* Ir3Zn4Ga4 [No. 2]: ML-r2SCAN meta-GGA predicted bandgap 0.00 eV
* Na4Al3Si3Nb5O25 [No. 1]: ML-r2SCAN meta-GGA predicted bandgap 3.34 eV